## SrCu$_{2}$In$_{5}$ [C2/c]
ML-r2SCAN results
formation energy per atom: -0.2 eV per atom

## Ti$_{2}$CdCu$_{2}$Te$_{3}$O$_{13}$ [P4/mmm]
ML-r²SCAN and HSE06 results
optical permittivity ε$_{opt}$: 4.8

## amorphous Si$_{0.9}$La$_{0.1}$O$_{0.28}$N$_{1.11}$
ML-r²SCAN+rVV10 results
remark: a learned potential made the glass
ρ: 3.4 g/cc

## amorphous La$_{0.5}$Hf$_{0.4}$Si$_{0.1}$O$_{0.75}$N$_{0.67}$
ML-r²SCAN with HSE06's shift results
remark: a learned potential made the glass; this method failed a lab check
predicted optical gap E$_{opt}$ from Tauc extrapolation: 3.3 eV

## VSn$_{2}$ in contact with α-Ga$_{2}$O$_{3}$ (0001)
ML-r²SCAN with HSE06 band edges results
remark: this method failed a lab check
barrier height Φ$_{Bn}$: 1.1 eV

## RbTh$_{2}$O$_{2}$ [I4/mmm]
ML-r²SCAN+rVV10 results
predicted VBM–CBM gap: 0.0 eV

## NiCrP$_{4}$ [P2], (121) surface plane
ML-r2SCAN results
surface formation energy: 1.2 J/m2

## 1L ZrSe$_{2}$ contacted by Co (10$\bar{1}$0)
ML-r²SCAN+rVV10 with HSE06 band edges results
remark: this method failed a lab check
barrier height Φ$_{Bn}$: 0.3 eV

## 1L WS$_{2}$ contacted by In (101)
ML-r²SCAN+rVV10 results
unrelaxed interfacial cleavage energy: 0.4 J/m2

## ScMoO$_{4}$ [P$\bar{1}$]
ML-r2SCAN results
effective mass of electrons: 3 m0

## 1L MoSSe (S side down) contacted by TaC (100)
ML-r²SCAN+rVV10 results
unrelaxed interfacial cleavage energy: 0.8 J/m2

## Hf$_{2}$TiC$_{3}$ [Pnma]
ML-HSE06 results
predicted VBM–CBM gap: 0.0 eV